Estimated by a model fitted to DFT

compound	method	remark	W$_{sep}$ [J/m²]
Pa-3 PdAs2(100) on P42/mnm FeGa3(001)	estimated r2SCAN+rVV10	this method failed a lab check: work of separation	2.1
film of ErSb (100) on LiZn (100)	estimated r2SCAN+rVV10	-	1.57